# Output of a DFT surrogate (not first-principles results)

formula; symmetry; theory; largest principal plasma frequency [eV]
SiNi₅Sb₂Pd₈Pt₆; C2/m; ML-r²SCAN; 3.6